tetragonal CoPt(100) deposited on tetragonal germanium dioxide (100)
functional: ML-r2SCAN+rVV10
remark: this method failed a lab check
work of separation (WoS): 1.47 J/m²